At the ML-r2SCAN with HSE06 band edges level, MoRh3 on BeTe(001) (remark: this method failed a lab check) shows an n-SBH of 2.26 eV.

At the ML-DFT (r2SCAN) level, Zr3Rh4Ge4 in Immm shows a plasma energy ħω_p of 3.07 eV.

According to ML-r2SCAN+rVV10, amorphous Si91Zr9 oxynitride with 40% N (remark: a learned potential made the glass) has a per-atom formation energy of -2.15 eV per atom.

At the ML-DFT (r2SCAN) level, MgGa2SiO6 in P-1 (evaluated at temperature T = 300 K) shows a lattice thermal conductivity κ_pure of isotopically pure material of 9.8 W/(m K).